## tetragonal P3Pd4PtSc2 (No. 115)
ML-DFT (r2SCAN) results
reflectance at 450 nm: 46.3 %